Values estimated by a neural network for real and hypothetical materials (not calculations):

ML-r2SCAN+D3 gives trigonal MnPt2 (01-11) [P-3m1] a surface energy σ of 1.64 J m-2. ML-r²SCAN gives monoclinic Al2Si2O7 [C2/c] an effective mass of a hole (m*_h) of 4.9 m_0. ML-r2SCAN+rVV10 with HSE06 band edges gives Ru (0001)/TeO2 (101) (remark: this method failed a lab check) an n-type Schottky barrier height of 1.81 eV. ML-r²SCAN gives Ba3ZnPtO6 [R-3c] an α_V/3 at room temperature of 13.3 ×10⁻⁶ K⁻¹. ML-HSE06 with spin–orbit coupling gives the junction between CdS and CdSSe (75% Se) (substrate: InAs(001)) (remark: this method failed a lab check) an E_c(CdS0.25Se0.75) - E_c(CdS) of -0.11 eV. ML-HSE06 with spin–orbit coupling gives the junction between InSb and InAlSb (43.75% In) (substrate: InSb(110)) (remark: this method failed a lab check) an E_v(InSb) - E_v(In0.4375Al0.5625Sb) of 0.14 eV. ML-r²SCAN predicts that the Ti–Mo antisite pair in monoclinic ZrTiMoO6 [Pc] (charge: 0) has an energy cost of swapping two nearby atoms of -0.17 eV. an ML model of the study of adsorption in HSE06 (starting from r2SCAN's structures) predicts that tetragonal Sr2Pd3CuSi4 (113) [P-4m2] has a HSE06 ΔE_ads(H) of -0.45 eV. ML-r²SCAN predicts that Zr3Bi2SbSeS2 [Pmc21] has a shear modulus μ of 45.7 GPa. ML-r2SCAN+rVV10 with HSE06 band edges gives Ba4As2O (001) on BaSe (100) an E_v(Ba4As2O) - E_v(BaSe) of 1.32 eV. ML-r²SCAN predicts that tetragonal CaY3Se4 (110) [I-4] has a WF of 2.54 eV. ML-r²SCAN predicts that tetragonal La5Cu2Ge (101) [I4/mcm] has a WF of 2.66 eV. an ML model of the study of adsorption in HSE06+D4 (starting from r2SCAN's structures) gives the (100) surface of Mg2MoPt5B2 [P4/mbm] a HSE06-D4 E_ad of O of -1.15 eV. ML-r2SCAN+rVV10 gives trigonal Ir9Te7 [P-3m1] a bulk modulus B_0 of 83 GPa. ML-HSE predicts that orthorhombic NaBiO2 [Pna2_1] has a predicted band gap E_g of 3.43 eV. ML-r2SCAN+rVV10 predicts that monoclinic Cu3Si2Bi3 [Pm] has an intraband plasma frequency of 5.16 eV. ML-r2SCAN+rVV10 gives triclinic Rb3InP2 [P-1] an effective mass of a hole (m*_h) of 3.2 m_0. ML-r2SCAN+rVV10 predicts that 74Ta2O5–26Nb2O5 glass (mol%) (remark: a learned potential made the glass) has a volumetric mass density of 6.55 g/cm^3. ML-HSE predicts that the (100) surface of NiGa2O4 [Fd-3m] (from the bulk band edges) has an ionization potential of 6.94 eV. ML-r2SCAN+rVV10 with HSE06 band edges predicts that SrIn2O4 (001) on CuInSe2 (101) has an E_v(SrIn2O4) - E_v(CuInSe2) of -2.21 eV. ML-r2SCAN with HSE06's shift gives amorphous Zr61La28Si11 oxide (remark: a learned potential made the glass; this method failed a lab check) a predicted Tauc optical gap of 5.29 eV. ML-r²SCAN predicts that a-Al2O3 covered by HfPt, with 4.5 O/nm² at the interface (remark: a learned potential made the glass; this method failed a lab check) has an effective work function (EWF) of 4.13 eV. ML-r2SCAN+rVV10 gives tetragonal Ca4GeS2 [I-42d] a bulk modulus B_0 of 47.0 GPa. ML-r2SCAN+rVV10 gives Pd2Si (0001) on WSi2 (001), lattice match 2 (remark: this method failed a lab check) an interfacial work of separation of 3.31 J m-2. an ML model of a dielectric-dependent hybrid with spin–orbit coupling predicts that the junction between SrZr0.25Ge0.75O3 and KTa0.75Nb0.25O3 (substrate: KTa0.5Sb0.5O3(001)) (remark: this method failed a lab check) has an E_c(KTa0.75Nb0.25O3) - E_c(SrZr0.25Ge0.75O3) of -1.21 eV. ML-DD-RSH-CAM with spin-orbit coupling gives monoclinic In7GaGe8O24 [C2/m] a predicted band gap E_g of 3.48 eV. ML-r²SCAN predicts that MoSi2 on a GaSb (001) substrate has an interfacial energy γ of 1.91 J m-2. ML-r2SCAN with HSE06 band edges gives YIn on an InP (001) substrate (remark: this method failed a lab check) an n-type Schottky barrier height of 0.02 eV. ML-r²SCAN gives La6Y3Nb3Bi4 [R-3m] a predicted band gap E_g of 0.00 eV. ML-r2SCAN with HSE06's shift predicts that amorphous Y91N9 oxide (remark: a learned potential made the glass; this method failed a lab check) has a predicted Tauc optical gap of 4.29 eV. ML-HSE06 with spin–orbit coupling gives the junction between Al0.9375Ga0.0625As0.75Sb0.25 and AlAsP (25% P) (substrate: GaAs(001)) (remark: this method failed a lab check) an E_c(AlAs0.75P0.25) - E_c(Al0.9375Ga0.0625As0.75Sb0.25) of -0.10 eV. ML-r²SCAN gives a neutral O vacancy (V_{O}) in cubic Ni3B7O13Br (μ_O at the O-rich limit) an energy of formation of 5.59 eV.